Estimated by a model fitted to DFT

According to ML-estimated r2SCAN+rVV10, the YPt₂(110)/YGa₂(101̄1) interface has a work of separation per unit area of 2.9 J/m^2.
At the ML-estimated r2SCAN+rVV10 level, Rh(001) on LaGaO3(100) (orthorhombic perovskite structure) (remark: this method failed a lab check: a work of adhesion's change between two substrates) shows an interface separation energy of 1.9 J/m^2.
At the ML-estimated r2SCAN+rVV10 level, the PbTi₃O₇(001)/Ag₂BaS₂(0001) interface shows a work of separation per unit area of 0.7 J/m^2.
According to ML-estimated r2SCAN+rVV10, the NiB(110)/Pm(0001) interface has a work of separation per unit area of 3.3 J/m^2.
According to ML-estimated r2SCAN+rVV10, P4/mmm CoPt(100) on Cmcm Ta3N5(001) (remark: this method failed a lab check: work of separation) has a work of separation per unit area of 3.3 J/m^2.
At the ML-estimated r2SCAN+rVV10 level, Pt(111) on MgB2(10−11) (aluminium diboride structure) (remark: this method has passed no lab check, and failed one on pairs that react) shows an interface separation energy of 3.9 J/m^2.
At the ML-estimated r2SCAN+rVV10 level, the MoP(101̄0)/Li₃Sb(110) interface (remark: this method failed a lab check: work of separation) shows a work of separation per unit area of 1.4 J/m^2.
According to ML-estimated r2SCAN+rVV10, the Zr₂Ni(101)/SrAs(101̄0) interface (remark: this method failed a lab check: work of separation) has a work of separation per unit area of 2.3 J/m^2.
At the ML-estimated r2SCAN+rVV10 level, the RbHoS₂(0001)/trigonal Pr₂O₃(0001) interface shows a work of separation per unit area of 0.2 J/m^2.
According to ML-estimated r2SCAN+rVV10, the TiSi(001)/SrAu₂O₄(112) interface (remark: this method failed a lab check: work of separation) has a work of separation per unit area of 3.6 J/m^2.
According to ML-estimated r2SCAN+rVV10, the TaN(101̄0) [P6̄m2]/YSF(101̄0) interface (remark: this method failed a lab check: work of separation) has a work of separation per unit area of 0.5 J/m^2.
According to ML-estimated r2SCAN+rVV10, Fd-3m LaRh2(110) on F-43m YNiSb(110) (remark: this method failed a lab check: work of separation) has a work of separation per unit area of 2.5 J/m^2.
According to ML-estimated r2SCAN+rVV10, the TiSb₂(110)/NaBr(100) interface (remark: this method failed a lab check: work of separation) has a work of separation per unit area of 0.3 J/m^2.
According to ML-estimated r2SCAN+rVV10, the TiB₂(0001)/CaNb₂O₆(010) interface (remark: this method failed a lab check: work of separation) has a work of separation per unit area of 2.9 J/m^2.
According to ML-estimated r2SCAN+rVV10, the Hf₅Si₃(0001)/Co₂MnAl(111) interface has a work of separation per unit area of 4.6 J/m^2.
At the ML-estimated r2SCAN+rVV10 level, P63/mmc Tc(10-10) on P3121 GaPO4(10-10) (remark: this method failed a lab check: work of separation) shows a work of separation per unit area of 1.4 J/m^2.